These calculated values have been blurred a little, so none is exact.

For V_W-mediated Ti_W diffusion in bcc W, we find the approximate r²SCAN Eb (solute–vacancy, positive = attractive) to be about -0.06 eV.
Going by approximate r²SCAN, the Eb (solute–vacancy, positive = attractive) for vacancy-mediated vanadium diffusion on the Ti sublattice in hcp Ti (remark: The search reached its limit of time before it had tried every likely hop, so a lower path is likelier than usual) should be about -0.02 eV.
For V_Ru-mediated Ge_Ru diffusion in hcp Ru, the Eb (solute–vacancy, positive = attractive) at the approximate r²SCAN level of theory is about 0.52 eV.
Based on approximate r²SCAN, the Eb (solute–vacancy, positive = attractive) for Ge migration by the vacancy mechanism in W (Im-3m, bcc, on W's site, paired with a vacancy of W) is estimated at about 0.7 eV.
